Estimates for ideal, clean interfaces

| Crystal | Theory | Work of separation [J/m²] |
|---|---|---|
| NbN(10-11) (P-6m2)/MoN(10-11) (P6_3mc) interface | estimated r²SCAN+rVV10 | 5.54 |